A fitted model's guesses for possibly hypothetical materials

[ML-r2SCAN] Al3Cr2Ni16Rh5 (P31m): shear modulus μ = 98 GPa
[ML-r2SCAN] crystalline V3YN4 gate on amorphous Al2O3 (remark: a learned potential made the glass; this method failed a lab check): effective metal work function = 3.52 eV
[ML-PBEsol] orthorhombic V2GaGe2 (Cmce, no. 64), (010) surface plane: WF = 4.51 eV
[ML-r2SCAN] tetragonal Ti3MnGe6Mo4Pt2 (I-4m2, no. 119): shear modulus μ = 87 GPa
[ML-r2SCAN+U] monoclinic FeNbO4 (P2/c, no. 13), (001) surface plane, from the bulk band edges: VBM depth below vacuum = 7.55 eV
[ML-HSE06] a-Si–As–Se (21 at.% Si, 35 at.% As and 44 at.% Se) (remark: a learned potential made the glass): predicted E_g excluding tail states = 2.35 eV
[ML-r2SCAN+rVV10] Os (0001) deposited on CuAl2-type W2B (101) (remark: this method failed a lab check): interface separation energy = 5.65 J/m2
[ML-r2SCAN] tetragonal Na2CdSnO4 (P-42_1m, no. 113): isotopically pure average lattice thermal conductivity at 300 K (r2SCAN, BTE) = 5.2 W/m-K
[ML-r2SCAN+rVV10] orthorhombic Cs2ZnTe2 (Ibam, no. 72), temperature: 300: isotopically pure average lattice thermal conductivity at 300 K (r2SCAN, BTE) = 0.76 W/m-K
[ML-r2SCAN+rVV10] Au(111) on TiSi2(001) (C54 structure) (remark: this method failed a lab check): interface separation energy = 2.60 J/m2
[ML-r2SCAN] tetragonal La2CoGa4Sn2 (I4/mmm, no. 139), (114) surface plane: WF = 3.75 eV
[ML-r2SCAN] a-AlHfLuOx (Al:Hf:Lu = 48:40:12) (remark: a learned potential made the glass): ε(0) = 13.5
[ML-r2SCAN+rVV10] Ir (001) deposited on molybdenum disilicide-type MoSi2 (101) (remark: this method failed a lab check): interface separation energy = 5.22 J/m2
[ML-r2SCAN] tetragonal Hf4V8Fe3Si3 (P4/mcc, no. 124) (remark: without LO-TO splitting): highest-frequency Γ mode without LO–TO splitting = 413 cm⁻¹
[ML-r2SCAN] monoclinic BaAg2SiF8 (P2/m, no. 10), (111) surface plane: E_surf = 0.32 J/m2
[ML-HSE06+SOC] junction between AlAs1−xSbx (x = 0.1875) and AlAs on In0.625Al0.375P(001) (remark: this method failed a lab check): conduction-band offset (AlAs minus AlAs0.8125Sb0.1875) = -0.04 eV
[ML-r2SCAN] MoZr gate on amorphous ZrO2, with 4.5 interfacial O atoms per nm² (remark: a learned potential made the glass): ideal work of separation with unrelaxed surfaces = 3.82 J/m2
[ML-HSE06+SOC] junction between InxGa1−xP (x = 0.5) and Al0.5625Ga0.4375As0.375Sb0.625 on GaAs(001) (remark: this method failed a lab check): conduction-band offset (Al0.5625Ga0.4375As0.375Sb0.625 minus In0.5Ga0.5P) = 0.03 eV
[ML-HSE06+SOC] junction between InxGa1−xAs (x = 0.0625) and In0.3125Al0.25Ga0.4375As0.8125Sb0.1875 on Al0.625Ga0.375As(001) (remark: this method failed a lab check): conduction-band offset (In0.3125Al0.25Ga0.4375As0.8125Sb0.1875 minus In0.0625Ga0.9375As) = 0.11 eV
[ML-r2SCAN+rVV10 with HSE06 band edges] K2SO4 (001) deposited on WS2 (0001): valence-band offset (K2SO4 minus WS2) = -1.12 eV
[ML-r2SCAN with HSE06 band edges] monoclinic K5TaO5 (C2/c, no. 15), Rh_{Ta} center, at the allowed chemical potentials that minimize its formation energy (remark: further charges may be stable): formation energy for E_F in the middle of the band gap = 0.70 eV
[ML-r2SCAN with HSE06 band edges] orthorhombic BeN6O14 (Fdd2, no. 43), O_{i} center (remark: further charges may be stable): donor level (+1/0) above E_v = 1.20 eV
[ML-r2SCAN] hexagonal MgZrIn (P6_3/mmc, no. 194): shear modulus μ = 52 GPa
[ML-r2SCAN] tetragonal SrBa2Ru4Si4 (I4mm, no. 107): shear modulus μ = 32.6 GPa
[ML-HSE06] MgSn3S4 (P-43m), interstitial Sn (remark: further charges may be stable): donor level (+1/0) above E_v = 0.92 eV
[ML-r2SCAN+rVV10 with HSE06 band edges] 1L HfSe2 contacted by Td-WTe2 (remark: this method failed a lab check): n-type barrier height = 0.22 eV
[ML-r2SCAN+rVV10] tetragonal MnGa2TeS3 (P4_3, no. 78): shear modulus μ = 22.7 GPa
[ML-r2SCAN] rhombohedral Ra6Os2ON6 (R-3, no. 148), (11-20) surface plane: WF = 1.98 eV
[ML-r2SCAN] monoclinic SrSc4Zn2GaAg2 (Pm, no. 6), (010) surface plane: WF = 3.44 eV
[ML-r2SCAN+rVV10] PdS (110) on FeBO3 (10-14), fit 2 (remark: this method failed a lab check): work of separation per unit area = 0.52 J/m2
[ML-r2SCAN with HSE06 band edges] CuTe on CdSe(0001) (remark: this method failed a lab check): n-type barrier height = 0.09 eV
[ML-HSE06] monoclinic Se2H6CdO6 (P2_1/c, no. 14), (010) surface plane, from the bulk band edges: VBM depth below vacuum = 7.47 eV